* Y$_2$Be$_2$O$_5$ [C2/c], T/K = 300: ML-r²SCAN κ$_L$ (isotopically pure) 3.23 W/(m·K)
* Mn$_2$Bi$_2$O$_2$Se$_3$ [P$\bar{1}$], T/K = 300: ML-r²SCAN κ$_L$ (isotopically pure) 1.07 W/(m·K)
* SrCaSn [Pnma], at 300 K: ML-r²SCAN κ$_L$ (isotopically pure) 2.03 W/(m·K)
* Al$_4$C$_2$SeS [I$\bar{4}$]: ML-r2SCAN+rVV10 isotope-pure κ$_{ph}$ at T = 300 K, averaged over directions (BTE, r2SCAN) 38 W/(m·K)
* HfZr$_2$N$_4$ [Cmcm]: ML-r²SCAN isotope-pure κ$_{ph}$ at T = 300 K, averaged over directions (BTE, r2SCAN) 10.0 W/(m·K)
* Ba$_2$HgTe$_2$ [P4/nmm], T/K = 300: ML-r2SCAN+rVV10 κ$_L$ (isotopically pure) 1.04 W/(m·K)
* Ca$_2$Bi$_4$RuS$_{12}$ [P4/m], T/K = 300: ML-r2SCAN+rVV10 κ$_L$ (isotopically pure) 1.04 W/(m·K)
* ZnTa2O6 [C2/m], at 300 K: ML-r²SCAN κ$_L$ (isotopically pure) 3.19 W/(m·K)
* La$_2$GeO$_4$(CO$_3$) [P$\bar{1}$], T/K = 300: ML-r²SCAN κ$_L$ (isotopically pure) 2.12 W/(m·K)
* Ag$_2$Sc$_2$TeS$_3$ [C2], T/K = 300: ML-r2SCAN+rVV10 κ$_L$ (isotopically pure) 0.66 W/(m·K)
* MgHg4Te5 [I-4], at 300 K: ML-r²SCAN κ$_L$ (isotopically pure) 0.53 W/(m·K)
* CsLiBe$_2$As$_2$ [F$\bar{4}$3m], temperature: 300: ML-r²SCAN isotope-pure κ$_{ph}$ at T = 300 K, averaged over directions (BTE, r2SCAN) 6.8 W/(m·K)